Estimated by a model fitted to DFT

Q: What does ML-HSE06 give for the nearest-neighbour configuration of the K_i defect and a single Ga atom replacing O in α-quartz SiO2 (P3221) (remark: shallow levels aren't counted)?
A: The 0/-2 level, VBM-referenced is 7.12 eV.

Q: What does surrogate HSE06 give for the Cd_Hf substitutional defect directly beside Cu at an interstitial site in m-HfO2 (remark: shallow levels aren't counted)?
A: The location of ε(-1/-3) above the valence band edge is 5.25 eV.

Q: What does ML-estimated HSE06 give for strontium at a gallium site next to a Zn_Ga substitution in wurtzite GaN (P63mc) (remark: shallow levels aren't counted)?
A: The -1/-2 level relative to the VBM is 1.46 eV.

Q: What does ML-HSE06 give for substitutional O on the Zr site next to one Hf atom in an interstitial position in Hf0.5Zr0.5O2 in hafnia's polar orthorhombic form, with Hf and Zr in alternate (001) planes (remark: shallow levels aren't counted)?
A: The 0/-1 ionization level above the VBM is 4.04 eV.

Task: estimate the surrogate HSE06 result for the Cl_N substitutional defect and the Sr-on-B substitution on neighbouring sites in h-BN (P63/mmc) (remark: shallow levels aren't counted).
Answer: transition level above valence band (+3/+2) 0.05 eV

Task: estimate the ML-predicted HSE06 result for substitutional Br on the O site and the Ca-on-Ga substitution side by side in β-Ga2O3 (remark: shallow levels aren't counted).
Answer: ε(+1/0) above the valence band maximum 0.6 eV

Q: What does ML-estimated HSE06 give for the Ge_Al-N_O pair in theta-Al2O3 (remark: shallow levels aren't counted)?
A: The transition level above valence band (0/-2) is 6.1 eV.

Q: What does ML-HSE06 give for a single Cu interstitial next to an interstitial Be atom in 4H-SiC (remark: shallow levels aren't counted)?
A: The E(+3/+1) − E_VBM is 1.22 eV.